{"formula": "a-SiO₂/a-HfO₂ heterostructure with a ternary oxide interlayer of 50 cation% Dy and 50 cation% W at a cation sheet density of 3.6×10¹⁴ cm⁻²", "xc": "ML-r²SCAN", "remark": "a learned potential made the glass; this method failed a lab check; the HfO2 is largely crystalline", "gate threshold voltage shift [V]": -0.21}
{"formula": "PCaO3", "sg": "P63cm", "xc": "ML-r2SCAN+U", "direction-averaged coefficient of linear thermal expansion (CLTE) at 300 K [ppm/°C]": 11}
{"formula": "dicesium molybdate(1 0 0) slab", "sg": "Pnma, No. 62", "case": "from the bulk band edges", "xc": "ML-HSE06", "ionization potential [eV]": 7.0}
{"formula": "melt-quenched amorphous Ga-H-Co (30 at.% H and 14 at.% Co, balance Ga, mass density 2.274 g cm⁻³)", "xc": "ML-r²SCAN", "remark": "a learned potential made the glass", "εs": 18}
{"formula": "bilayer Ni2BiI2", "xc": "ML-r2SCAN+rVV10", "remark": "this method failed a lab check", "energy per unit area required to separate the layers [J/m^2]": 0.30}
{"formula": "melt-quenched amorphous Te-P-Sb (34 at.% P and 14 at.% Sb, balance Te)", "xc": "ML-r2SCAN+rVV10", "remark": "a learned potential made the glass", "Young's modulus (Y) [GPa]": 22}
{"formula": "melt-quenched amorphous As-S-Se (42 at.% S and 3 at.% Se, balance As)", "xc": "ML-r2SCAN+D3", "remark": "a learned potential made the glass", "predicted Eg (without band tails) [eV]": 1.8}
{"formula": "melt-quenched amorphous Sn-doped TiO₂ (12 cation % Sn)", "xc": "ML-r2SCAN+rVV10", "remark": "a learned potential made the glass", "density ρ [g/cm3]": 4.3}
{"formula": "In₀.₀₆₂₅Al₀.₂₅Ga₀.₆₈₇₅N/AlGaN (43.75% Al) heterojunction grown on GaN(0001)", "xc": "ML-HSE06 + SOC", "remark": "this method failed a lab check", "conduction band discontinuity ΔEc (positive if higher in the second layer) [eV]": 0.4}
{"formula": "UNpBr₄O₂", "sg": "P2₁, No. 4", "xc": "ML-r2SCAN, quasi-harmonic to first order", "αV/3 at 300 K (r2SCAN) [ppm/°C]": 16}
{"formula": "SnP₂S₆", "sg": "R3, No. 146", "xc": "ML-r2SCAN+rVV10", "hole mass [m₀]": 1.6}
{"formula": "Fm-3m SrS(100) on P-4m2 InGaAs2(001) [zincblende (100)]", "xc": "ML-r2SCAN+rVV10", "remark": "this method failed a lab check", "work per unit area to separate the interface into two free surfaces [J/m^2]": 0.8}
{"formula": "melt-quenched amorphous SiCaON (31.4 at.% Si, 7.4 at.% Ca, 43.5 at.% O and 17.8 at.% N)", "xc": "ML-r2SCAN+rVV10", "remark": "a learned potential made the glass", "density ρ [g/cm3]": 2.7}
{"formula": "TaVO5", "sg": "P4/n", "case": "O migration by the vacancy mechanism, charge: -2, path: the easiest", "xc": "ML-HSE06 on a learned potential's paths", "migration barrier [eV]": 0.9}
{"formula": "melt-quenched amorphous Ca-H (7 at.% H, balance Ca, mass density 2.735 g cm⁻³)", "xc": "ML-r2SCAN+rVV10", "remark": "a learned potential made the glass", "Young's modulus (Y) [GPa]": 38}
{"formula": "ML GeS/Rh (111)", "xc": "ML-r2SCAN+rVV10", "unrelaxed interfacial cleavage energy [J/m^2]": 2.5}
{"formula": "Bi₆Au₃Ge₄", "sg": "P1̄, No. 2", "xc": "ML-r2SCAN+rVV10", "predicted band gap Eg [eV]": 0.0}
{"formula": "SiGe (6.25% Ge)/SiGe (40.625% Ge) heterojunction grown on Si(001)", "xc": "ML-HSE06 + SOC", "remark": "this method failed a lab check", "valence band discontinuity ΔEv (positive if higher in the first layer) [eV]": -0.4}
{"formula": "ZrO₂–crystalline Mo₃Pd interface", "xc": "ML-r²SCAN", "remark": "a learned potential made the glass; this method failed a lab check", "effective work function [eV]": 4.1}
{"formula": "CaSr₂H₆", "sg": "P3̄m1, No. 164", "xc": "ML-HSE06", "high-frequency dielectric constant": 4.0}
{"formula": "amorphous Si64Al14Y14Ta8 oxynitride with 20% N", "xc": "ML-r²SCAN", "remark": "a learned potential made the glass", "εs": 8}
{"formula": "calcium", "sg": "I4/mmm, No. 139", "case": "isolated Zr impurity", "xc": "ML-r²SCAN", "solution energy referenced to the solute's elemental chemical potential [eV]": 1.1}
{"formula": "cesium lanthanum double tungstate", "sg": "P3̄m1, No. 164", "xc": "ML-r²SCAN", "shear modulus [GPa]": 10}
{"formula": "Nd₂CaO₄", "sg": "Pnma, No. 62", "xc": "ML-r²SCAN", "high-frequency dielectric constant ε∞ (r2SCAN)": 4.1}